# Approximate values from a learned model

compound & functional & remark & result \\
\hline
a-Ge-Y-O (cation ratio Ge:Y = 79:21) & ML-r²SCAN+rVV10 & a learned potential made the glass & mass density ρm 4.39 g/cc \\
TiAl3 on CdSe(0001) & ML-r²SCAN with HSE06 band edges & this method failed a lab check & barrier height ΦBn -0.50 eV \\